Estimated by a model fitted to DFT

[ML-hybrid DFT (HSE06)] monoclinic ZrO2 [P21/c], Lu on Zr's site next to Sc on Zr's site: E_bind (isolated defects minus complex) for Fermi energy at the conduction band edge = -0.15 eV
[ML-hybrid DFT (HSE06)] α-Al2O3, Cu at an interstitial site next to a substitutional Re impurity at the Al site: E_bind (isolated defects minus complex) for (Re_Al–Cu_i)[+2] formed from Re_Al[+1] + Cu_i[+1] = 0.15 eV
[surrogate hybrid DFT (HSE06)] GaN, Ga self-interstitial next to Be at an interstitial site: E_bind (isolated defects minus complex) for (Be_i–Ga_i)[+1] formed from Be_i[+2] + Ga_i[+1] + 2 e⁻ = 0.7 eV
[surrogate hybrid DFT (HSE06)] bixbyite In2O3, C at an interstitial site next to a substitutional Ga impurity at the In site: E_bind (isolated defects minus complex) for Fermi energy at mid-gap = 1 eV